Rough figures, taken from calculations and perturbed at random

monoclinic HfO2, complex of C replacing an O atom and Ta at a Hf site | approximate HSE06 (remark: the host may rearrange around C_O–Ta_Hf(+5); C_O–Ta_Hf(+5) may not be converged) | binding energy of the +5 complex: -1.03 eV
c-Si, substitutional Sn on the Si sublattice beside Pt substituting for Si | approximate HSE06 | 0/-1 level, VBM-referenced: 1.06 eV